Calculated results with some random noise added

1. fcc Pt, Mn–vacancy pair moving on the Pt sublattice: approximate r²SCAN (remark: In r2SCAN the guest polarises the host, so that the supercell has 16 Bohr magnetons at the lowest form, and 8 at the saddle) migration barrier in all three dimensions 1.39 eV
2. rutile SnO₂, Asᵢ migration, net charge +5: approximate r²SCAN migration barrier height along [0 0 1] 0.89 eV
3. AlAs (F-43m), Te migration by the vacancy mechanism, zinc-blende, on As's site, paired with a vacancy of As, charge 0: approximate r²SCAN migration barrier in all three dimensions 2.48 eV
4. diamond-cubic C, Clᵢ migration, singly positive: approximate HSE migration barrier in all three dimensions 0.87 eV